Cu(Ge) alloy at 800 K by ML-DFT (r2SCAN) -> grain boundary segregation free energy -0.4 eV
Si3Sn2GeSe18 (P-1) by ML-r2SCAN+rVV10 -> bulk modulus K 17 GPa
RuBiFe4LaO11 (P-1) by ML-hybrid DFT (HSE06) -> estimated band gap Eg 1.8 eV
Mn3O4 (I41/amd) by ML-r2SCAN+U -> conduction-band effective mass 1.4 m₀
Tc3Pt–hafnium silicate interface, with 4.5 interfacial O atoms per nm² by ML-DFT (r2SCAN) (remark: a learned potential made the glass; this method failed a lab check) -> effective work function 5.2 eV
zirconium disulfide monolayer contacted by palladium(100) by ML-r2SCAN+rVV10 -> work per unit area to rigidly separate the interface 1.8 J m⁻²
CaRhGe3 (Cmmm), (131) surface by ML-DFT (r2SCAN) -> CO adsorption energy (r2SCAN) -1.8 eV
Ru6Os2Zn12Y3La9 (F-43m) by ML-DFT (r2SCAN) -> plasma frequency ωp 1.8 eV
Rb2U3O14Te2 (P-1) by ML-DFT (r2SCAN) (remark: without LO-TO splitting) -> highest optical phonon frequency at Γ 878 cm⁻¹
ZnAlSbTe (R3m), Sb vacancy, in the growth that favours it most by ML-r2SCAN+rVV10 with HSE06 band edges (remark: further charges may be stable) -> defect formation energy E^f for a mid-gap Fermi level 2.8 eV
Sr2YTaO6 (P21/c), interstitial H, in the growth that favours it most by ML-r2SCAN with HSE06 band edges (remark: further charges may be stable) -> defect formation energy E^f for a mid-gap Fermi level 0.8 eV
Fe2CuO2Cl (R-3m) by ML-DFT (r2SCAN) -> total (electronic + ionic) dielectric constant 10
PuTe5 (Cmcm) by ML-hybrid DFT (HSE06) -> estimated band gap Eg 0.0 eV
amorphous 44.1La2O3·52.9ZnO·2.9Al2O3 by ML-r2SCAN+rVV10 (remark: a learned potential made the glass) -> Young modulus 79 GPa
Zn2AuPt (Pmmm), (001)-oriented surface by ML-DFT (r2SCAN) -> vacuum work function 4.5 eV
amorphous 37P2O5·42.5WO3·20.5SnO2 by ML-r2SCAN+rVV10 (remark: a learned potential made the glass) -> formation energy per atom (E_form) -2.2 eV/atom
amorphous Sn25Si36Te39 by ML-r2SCAN+rVV10 (remark: a learned potential made the glass) -> formation energy per atom (E_form) 0.0 eV/atom
Ag3Al2Cs3P8Se24 (Pnma) by ML-r2SCAN+rVV10 (remark: without LO-TO splitting) -> highest optical phonon frequency at Γ 492 cm⁻¹
yttrium orthoaluminate (001)/barium fluoride (111), coincidence cell 2 by ML-r2SCAN+rVV10 with HSE06 band edges -> Ev(YAlO3) - Ev(BaF2) 2.8 eV
Zn8As7Sb (Aea2) by ML-r2SCAN+rVV10 (remark: without LO-TO splitting) -> highest optical phonon frequency at Γ 250 cm⁻¹
film of sodium(110) on tantalum pentoxide (100) by ML-r2SCAN+rVV10 with HSE06 band edges -> n-type barrier height 0.3 eV
film of osmium(0001) on divanadium carbide (111) by ML-r2SCAN+rVV10 (remark: this method failed a lab check) -> work of separation (WoS) 4.5 J m⁻²
HgBe2Na8K4P6 (R-3m), absolute temperature 300 K by ML-r2SCAN+rVV10 -> kL (no isotope scattering) 1.2 W/(m K)
amorphous Ge39Se27S34 by ML-r2SCAN+rVV10 (remark: a learned potential made the glass) -> density ρ 3.7 g cm⁻³